Estimates, from a fitted model

For each compound: ML-estimated modulus of rigidity [gigapascals]; ML-estimated bulk modulus [gigapascals]; ML-estimated melting point [K]; ML-estimated Young modulus [GPa]; ML-estimated atomic volume [Å³ per atom]
intermetallic CaPb2 (P63/mmc, no. 194): 15 36.9 988 37.7 30
NiB2C2 (P4/mbm, no. 127): 110 214 1594 276 7.7
HoLa2O7Ta (Cmcm, no. 63): 78 138 2468 196 14.3
Im-3 Ni4Sb9.37Sn2.63: 40 81 937 104 23
Mg0.983Sr0.017CO3: 63 108 1309 154 9.5
intermetallic V2Zr3: 23 101 1534 60 19.5
intermetallic Ga3Nb2: 90 148 1629 221 16.2
P63/mmc Ti3Si0.58Ge0.42C2: 130 173 2459 321 12.1
platinum silicide (Pt3Si4): 62 184 1415 170 15.6
niobium titanium carbide (Nb0.05Ti0.95C0.98): 190 245 3271 462 10.6
TaCrTe3S: 22 40.4 1317 55 24
strontium calcium vanadium oxide (SrCaV2O7): 33 64 1379 86 14.0
barium cobalt silicide (Ba5Co18Si13): 64 112 1546 164 15.5
praseodymium samarium ruthenium oxide (Pr0.05Sm1.95Ru2O7): 78 190 1939 204 12.3
intermetallic ZrMoCo: 55 176 1692 157 16.0
P4/mbm ErGe2C2: 61 112 1704 153 14.6
Sr0.6Ca0.4ReO3: 80 170 2023 205 12.2
GaB2: 90 155 1246 214 9.4
MnSiMo (Cmcm, no. 63): 110 191 1918 288 13.2
Al3Ba: 32 45.7 1323 77 25
LaZn2Ni2Te: 36 83 1361 98 18.8
palladium silicide (Pd3Si4): 55 148 1210 155 15.2
intermetallic NbMnV: 68 207 1819 185 14.5
MgCd4Si2Te3Se6: 16 37.1 1157 42.5 28